Estimated by a model fitted to DFT

Calculations on a Ti<sub>3</sub>SiC<sub>2</sub>(10-12)/FePt(001) junction with ML-predicted r²SCAN+rVV10 yield an ideal work of separation (W<sub>sep</sub>) of 4.1 J/m². With ML-predicted r²SCAN+rVV10, we obtain for a ZrS(001)/LaMg<sub>3</sub>(100) junction an ideal work of separation (W<sub>sep</sub>) of 1.2 J/m².